Machine-learning estimates, not calculations

ML-predicted HSE06 run on Sc2O3 in Ia-3, Hf_Sc + V_Sc complex with charge -2, bixbyite finished: migration energy = 2.98 eV
ML-r2SCAN run on rutile GeO2, Te_O-V_O pair with charge 0 finished: energy barrier for diffusion (excluding formation) = 4.56 eV
ML-HSE06 run on ZnSe in F-43m, interstitial Br atom in the +1 charge state, zinc-blende finished: migration barrier = 0.72 eV
ML-estimated r2SCAN run on InP in F-43m, Mo interstitial in charge state +1, zinc-blende finished: diffusion barrier = 1.04 eV
estimated HSE06 run on anatase TiO2, Co on interstitial sites with charge +1 finished: energy barrier for diffusion (excluding formation) = 0.86 eV
ML-r2SCAN run on In2O3 in Ia-3, Re_In + V_In complex with charge -3, bixbyite finished: migration energy = 2.76 eV
ML-predicted r2SCAN run on BAs, +1 state of Ru on interstitial sites, zinc-blende finished: long-range migration barrier = 1.51 eV
ML-estimated r2SCAN run on fluorite-type NiSi2, Ge_Ni–V_Ni complex finished: migration barrier = 3.29 eV
surrogate r2SCAN run on Ir, vacancy-mediated Li_Ir (V_Ir partner), fcc finished: migration barrier = 2.02 eV
estimated r2SCAN run on ZnS in F-43m, migration of interstitial Ge, zinc-blende, charge +1 finished: migration barrier = 0.76 eV
estimated r2SCAN run on SiC in P63mc, N substituting Si and migrating via a Si vacancy [-3], 4H finished: hopping barrier for long-range diffusion = 5.18 eV
ML-predicted r2SCAN run on ZrO2, interstitial Mg carrying total charge +2, tetragonal finished: long-range migration barrier = 2.17 eV
ML-r2SCAN run on SnO2, +1 state of Br on interstitial sites, rutile finished: energy barrier for diffusion (excluding formation) = 0.54 eV
estimated r2SCAN run on Ge in Fd-3m, vacancy-assisted Br on Ge sites (with V_Ge) in charge state -2, diamond-cubic finished: migration barrier = 1.22 eV
ML-r2SCAN run on HfO2 in P21/c, interstitially diffusing C with charge +2, monoclinic finished: rate-limiting migration barrier = 1.7 eV
estimated r2SCAN run on rhombohedral LiTaO3, Sc interstitial in the +1 charge state finished: diffusion barrier = 1.64 eV
surrogate r2SCAN run on YF3 in Pnma, interstitial tungsten diffusion, orthorhombic, charge +6 finished: migration energy = 2.7 eV
ML-predicted HSE06 run on CaF2 in Fm-3m, Sn_Ca bound to a nearest-neighbour Ca vacancy carrying total charge 0, fluorite-type finished: activation energy for migration = 2.34 eV
surrogate r2SCAN run on GaAs, S_As bound to a nearest-neighbour As vacancy carrying total charge 0, zinc-blende finished: long-range migration barrier = 2.55 eV
ML-estimated HSE06 run on Al2O3 in C2/m, Te hopping via vacancies, θ-phase, on O's site, paired with a vacancy of O, charge +1 finished: migration energy = 3.56 eV
ML-r2SCAN run on LaAlO3, Cr in interstitial configuration in charge state +1, rhombohedral finished: diffusion barrier = 1.84 eV
ML-r2SCAN run on Ga2O3 in C2/m, Al interstitial in the +1 charge state, β-phase finished: migration energy = 1.26 eV
surrogate r2SCAN run on SiO2 in P3221, interstitial Y diffusion, α-quartz, charge +1 finished: migration enthalpy = 0.34 eV